Estimates, from a fitted model

# ML-estimated Debye characteristic temperature [K]; ML-estimated volume per atom [Å³]; ML-estimated bulk modulus [GPa]; ML-estimated modulus of rigidity [GPa]
CuAgHgGeO4 237 13.88 90 22
Sr0.6FePb1.4PtO6 319 12.59 145 55
ZnGaAu 227 16.62 100 30
YbZr10Cd2Ge2Sb8 293 21.9 101 60
Bi3Ru 135 26.3 61 23
DyFe6Sb6 332 18.07 100 59
P6_3/mmc CrAs0.57Sb0.43 350 17.34 93 61
CaPdGe2 298 19.46 84 38
Ba3.43Ce0.57P3 211 32.3 38.3 21
NiPt7Sn 237 15.07 243 67
Co0.493Ni0.087Rh0.36Se2 288 17.73 99 45